Output of a DFT surrogate for possibly hypothetical materials.

With ML-DD-RSH-CAM, we obtain for In on the Cd site (In<sub>Cd</sub>) in ordered Zn<sub>0.5</sub>Cd<sub>0.5</sub>Te [Pmn2<sub>1</sub>] (remark: further charges may be stable) a (0/-1) charge transition level above the VBM of 2.02 eV.
With ML-HSE06, we obtain for Li on the Mg site (Li<sub>Mg</sub>) in magnesium niobium nitride Mg<sub>2</sub>NbN<sub>3</sub> [C2/c] (remark: further charges may be stable) a (0/-1) charge transition level above the VBM of 0.00 eV.
Calculations on C on the S site (C<sub>S</sub>) in ordered Cd<sub>0.2</sub>Zn<sub>0.8</sub>Te<sub>0.8</sub>S<sub>0.2</sub> [Imm2] with ML-HSE06 (remark: further charges may be stable) yield a (0/-1) charge transition level above the VBM of 0.36 eV.
Calculations on Nb on the Hf site (Nb<sub>Hf</sub>) in ordered Hf<sub>0.75</sub>Ti<sub>0.25</sub>O<sub>2</sub> [I-42m] with ML-HSE06 (remark: further charges may be stable) yield a (0/-1) charge transition level above the VBM of 4.23 eV.
With ML-HSE06, we obtain for an O interstitial (O<sub>i</sub>) in gadolinium molybdenum rhodium oxide Gd<sub>3</sub>Mo<sub>6</sub>RhO<sub>24</sub> [F-43m] (remark: further charges may be stable) a (0/-1) charge transition level above the VBM of 1.89 eV.
With ML-r²SCAN with HSE06 band edges, we obtain for Li on the Cd site (Li<sub>Cd</sub>) in CdHF<sub>13</sub>As<sub>2</sub> [P2<sub>1</sub>/c] (remark: further charges may be stable) a (0/-1) charge transition level above the VBM of 2.70 eV.
Calculations on a P vacancy (V<sub>P</sub>) in potassium zinc phosphide KZnP [P4/nmm] with ML-r²SCAN with HSE06 band edges (remark: further charges may be stable) yield a (0/-1) charge transition level above the VBM of 1.45 eV.
Calculations on N on Se's site in AgMg2InSe4 [Cm] with ML-r²SCAN+rVV10 with HSE06 band edges (remark: further charges may be stable) yield a (0/-1) charge transition level above the VBM of 0.17 eV.
With ML-HSE06, we obtain for a N interstitial (N<sub>i</sub>) in strontium titanium rhenium nitride Sr<sub>8</sub>Ti<sub>2</sub>ReN<sub>10</sub> [P6<sub>3</sub>/mmc] (remark: further charges may be stable) a (0/-1) charge transition level above the VBM of 0.84 eV.
With ML-HSE06, we obtain for Al on the Ge site (Al<sub>Ge</sub>) in ordered BeGeAs<sub>0.5</sub>P<sub>1.5</sub> [C2] (remark: further charges may be stable) a (0/-1) charge transition level above the VBM of 0.03 eV.
With ML-r²SCAN with HSE06 band edges, we obtain for Cu on the Ga site (Cu<sub>Ga</sub>) in cesium tantalum gallium oxide CsTaGa<sub>2</sub>O<sub>6</sub> [Pmn2<sub>1</sub>] (remark: further charges may be stable) a (0/-1) charge transition level above the VBM of 2.73 eV.
Calculations on Au on the Zn site (Au<sub>Zn</sub>) in rubidium zinc hydride Rb<sub>2</sub>ZnH<sub>4</sub> [Pnma] with ML-DD-RSH-CAM (remark: further charges may be stable) yield a (0/-1) charge transition level above the VBM of 4.19 eV.